A fitted model's guesses for real and hypothetical materials (not calculations).

Within ML-r2SCAN+rVV10, Fm-3m CeO<sub>2</sub> (111)/Pnma Sb<sub>2</sub>S<sub>3</sub> (100) (remark: this method failed a lab check) is found to have a work of separation of 0.4 J/m². Within ML-r2SCAN+rVV10, P4/mmm MnPt (001)/Pnnm CaBr<sub>2</sub> (010), lattice match 2 (remark: this method failed a lab check) is found to have a work of separation of 0.6 J/m². P2<sub>1</sub>3 CoSi (111)/P6<sub>3</sub>/mmc BN (0001) was studied in ML-r2SCAN+rVV10 (remark: this method failed a lab check), where its work of separation equals 0.5 J/m². Within ML-r2SCAN+rVV10, P6/mmm VB2(10-12) on I41/amd Mo2N(100) (remark: this method failed a lab check) is found to have a work of separation of 4.5 J/m². P2<sub>1</sub>3 RuSi (110)/P-3m1 SrMg<sub>2</sub>As<sub>2</sub> (10-11) was studied in ML-r2SCAN+rVV10 (remark: this method failed a lab check), where its work of separation equals 1.3 J/m². Within ML-r2SCAN+rVV10, P4/nmm SnO (001)/R-3c IrF<sub>3</sub> (01-12), lattice match 2 (remark: this method failed a lab check) is found to have a work of separation of 1.5 J/m². Within ML-r2SCAN+rVV10, P6<sub>3</sub>/mmc Cr<sub>2</sub>AlC (0001)/R-3m Ge<sub>4</sub>As<sub>2</sub>Te<sub>7</sub> (0001) (remark: this method failed a lab check) is found to have a work of separation of 2.4 J/m². Within ML-r2SCAN+rVV10, P-3m1 ZrSe<sub>2</sub> (0001)/Cmc2<sub>1</sub> BaZnF<sub>4</sub> (010) (remark: this method failed a lab check) is found to have a work of separation of 0.3 J/m². P4<sub>2</sub>/mnm IrO<sub>2</sub> (100)/P2<sub>1</sub>/c MoO<sub>2</sub> (100) was studied in ML-r2SCAN+rVV10 (remark: this method failed a lab check), where its work of separation equals 3.3 J/m². Within ML-r2SCAN+rVV10, I-42d ZnCN<sub>2</sub> (110)/P4<sub>2</sub>/mnm SnO<sub>2</sub> (100) (remark: this method failed a lab check) is found to have a work of separation of 0.8 J/m². P2/c ScTaO<sub>4</sub> (010)/I4/mmm K<sub>2</sub>HgO<sub>2</sub> (001) was studied in ML-r2SCAN+rVV10 (remark: this method failed a lab check), where its work of separation equals 0.7 J/m². Fddd TiSi<sub>2</sub> (001)/Pm-3m Sr<sub>3</sub>BiN (100), lattice match 2 was studied in ML-r2SCAN+rVV10 (remark: this method failed a lab check), where its work of separation equals 1.5 J/m². Within ML-r2SCAN+rVV10, Fm-3m LiCl(100) on P63/mmc CuS(0001) (remark: this method failed a lab check) is found to have a work of separation of 0.4 J/m². Fm-3m Rh(100) on P21/m TaS3(10-2) was studied in ML-r2SCAN+rVV10 (remark: this method failed a lab check), where its work of separation equals 2.1 J/m². I4<sub>1</sub>/amd HfSiO<sub>4</sub> (100)/Pnma MoO<sub>3</sub> (100) was studied in ML-r2SCAN+rVV10 (remark: this method failed a lab check), where its work of separation equals 0.4 J/m². Within ML-r2SCAN+rVV10, P4/mmm NbIr (101)/Pm-3m Ca<sub>3</sub>SnO (100) (remark: this method failed a lab check) is found to have a work of separation of 1.8 J/m².